TiSe2/single-layer ZrS2 junction by ML-r2SCAN+rVV10 → unrelaxed work of adhesion 0.3 J m⁻²
Nb(110)/single-layer PdS2 junction by ML-r2SCAN+rVV10 → unrelaxed work of adhesion 6.2 J m⁻²
Co(10-10)/single-layer h-BN junction by ML-r2SCAN+rVV10 → unrelaxed work of adhesion 0.5 J m⁻²
VSe2/single-layer ZrSe2 junction by ML-r2SCAN+rVV10 → unrelaxed work of adhesion 0.3 J m⁻²
HfN(100)/single-layer ZrSe2 junction by ML-r2SCAN+rVV10 → unrelaxed work of adhesion 1.8 J m⁻²
graphite/single-layer MoSSe (S side down) junction by ML-r2SCAN+rVV10 → unrelaxed work of adhesion 0.3 J m⁻²
1T-TaS2/single-layer BiOI junction by ML-r2SCAN+rVV10 → unrelaxed work of adhesion 0.2 J m⁻²
Au(110)/single-layer GeSe junction by ML-r2SCAN+rVV10 → unrelaxed work of adhesion 1.1 J m⁻²
Sc(0001)/single-layer arsenene junction by ML-r2SCAN+rVV10 → unrelaxed work of adhesion 4.7 J m⁻²
monolayer ZrS2 on Ta(110) by ML-r2SCAN+rVV10 → unrelaxed work of adhesion 3.1 J m⁻²
NiAl(110)/single-layer BiOI junction by ML-r2SCAN+rVV10 → unrelaxed work of adhesion 0.3 J m⁻²
Sb(01-12)/single-layer MoSi2N4 junction by ML-r2SCAN+rVV10 → unrelaxed work of adhesion 0.3 J m⁻²